At the ML-r2SCAN with HSE06's shift level, a-(ZrO₂)₀.₆₇₄(SiO₂)₀.₂₀₂(Y₂O₃)₀.₀₉(Ta₂O₅)₀.₀₃₄ (remark: a learned potential made the glass; this method failed a lab check) shows a predicted Tauc gap of 5.2 eV.
According to ML-r2SCAN with HSE06's shift, a-B₂O₃–Nb₂O₅–TiO₂ (80.4 mol% B₂O₃, 6.5 mol% Nb₂O₅, 13.1 mol% TiO₂) (remark: a learned potential made the glass; this method failed a lab check) has a predicted Tauc gap of 5.0 eV.
According to ML-r2SCAN with HSE06's shift, amorphous Si63Y16Al15B6 oxynitride with 45% N (remark: a learned potential made the glass; this method failed a lab check) has a predicted Tauc gap of 4.8 eV.
At the ML-r2SCAN with HSE06's shift level, a-HfO₂–Ta₂O₅–Al₂O₃ (87 mol% HfO₂, 10.2 mol% Ta₂O₅, 2.8 mol% Al₂O₃) (remark: a learned potential made the glass; this method failed a lab check) shows a predicted Tauc gap of 5.0 eV.
At the ML-r2SCAN with HSE06's shift level, a-Si₀.₉₂Ca₀.₀₈O₁.₂₈N₀.₄₃ (remark: a learned potential made the glass; this method failed a lab check) shows a predicted Tauc gap of 5.6 eV.
At the ML-r2SCAN with HSE06's shift level, a-HfO₂–SrO (77 mol% HfO₂, 23 mol% SrO) (remark: a learned potential made the glass; this method failed a lab check) shows a predicted Tauc gap of 5.5 eV.
At the ML-r2SCAN with HSE06's shift level, amorphous Nb82Al18 oxide (remark: a learned potential made the glass; this method failed a lab check) shows a predicted Tauc gap of 4.2 eV.
According to ML-r2SCAN with HSE06's shift, amorphous Si21Se33S33Te13 (remark: a learned potential made the glass; this method failed a lab check) has a predicted Tauc gap of 1.4 eV.
At the ML-r2SCAN with HSE06's shift level, a-SiO₂–P₂O₅–CaO–La₂O₃ (85.6 mol% SiO₂, 3.7 mol% P₂O₅, 7.5 mol% CaO, 3.2 mol% La₂O₃) (remark: a learned potential made the glass; this method failed a lab check) shows a predicted Tauc gap of 6.8 eV.
According to ML-r2SCAN with HSE06's shift, amorphous N90Zr10 oxide (remark: a learned potential made the glass; this method failed a lab check) has a predicted Tauc gap of 4.4 eV.
According to ML-r2SCAN with HSE06's shift, a-Si₀.₅₄Al₀.₄₆O₁.₀₈N₀.₄₆ (remark: a learned potential made the glass; this method failed a lab check) has a predicted Tauc gap of 5.4 eV.
At the ML-r2SCAN with HSE06's shift level, amorphous La51Ta27Pb14P8 oxide (remark: a learned potential made the glass; this method failed a lab check) shows a predicted Tauc gap of 4.3 eV.
According to ML-r2SCAN with HSE06's shift, a-SnO₂–GeO₂–ZnO (84 mol% SnO₂, 9 mol% GeO₂, 7 mol% ZnO) (remark: a learned potential made the glass; this method failed a lab check) has a predicted Tauc gap of 2.2 eV.
At the ML-r2SCAN with HSE06's shift level, a-(SiO₂)₀.₆₆₃(P₂O₅)₀.₂₀₅(ZrO₂)₀.₁₃₃ (remark: a learned potential made the glass; this method failed a lab check) shows a predicted Tauc gap of 6.1 eV.
At the ML-r2SCAN with HSE06's shift level, a-La₃₅As₂₃Te₄₂ (at.%) (remark: a learned potential made the glass; this method failed a lab check) shows a predicted Tauc gap of 1.6 eV.
According to ML-r2SCAN with HSE06's shift, amorphous Si85B10Al5 oxynitride with 23% N (remark: a learned potential made the glass; this method failed a lab check) has a predicted Tauc gap of 5.8 eV.